Surrogate-model predictions

Task: estimate the ML-estimated r2SCAN+rVV10 result for an I4/mmm Rb2HgO2(001)/P4mm PbTiO3(100) junction.
Answer: work per unit area to separate the interface into two free surfaces 1.61 J/m²

Task: estimate the ML-estimated r2SCAN+rVV10 result for an Im-3m W(111)/Fd-3m Si(100) junction (remark: this method failed a lab check: work of separation).
Answer: work per unit area to separate the interface into two free surfaces 4.26 J/m²

Q: What does ML-estimated r2SCAN+rVV10 give for Pm-3m LuMg(110) on Pnma CoB(001)?
A: The work per unit area to separate the interface into two free surfaces is 4.09 J/m².

Task: estimate the ML-estimated r2SCAN+rVV10 result for F-43m ScPtSb(110) on Fddd RuAl2(111).
Answer: work per unit area to separate the interface into two free surfaces 2.06 J/m²

Task: estimate the ML-estimated r2SCAN+rVV10 result for a R-3m SrCN2(01-12)/Pm-3m ScF3(100) junction.
Answer: work per unit area to separate the interface into two free surfaces 0.91 J/m²

Q: What does ML-estimated r2SCAN+rVV10 give for I4/mmm Sr4P2O(001) on Fm-3m NaF(100)?
A: The work per unit area to separate the interface into two free surfaces is 0.5 J/m².

Task: estimate the ML-estimated r2SCAN+rVV10 result for a Fm-3m Co2MnSi(110)/Pnma Ca3AsN(100) junction (remark: this method failed a lab check: work of separation).
Answer: work per unit area to separate the interface into two free surfaces 1.38 J/m²

Task: estimate the ML-estimated r2SCAN+rVV10 result for Pnnm FeAs2(010) on Fm-3m SrS(100).
Answer: work per unit area to separate the interface into two free surfaces 0.37 J/m²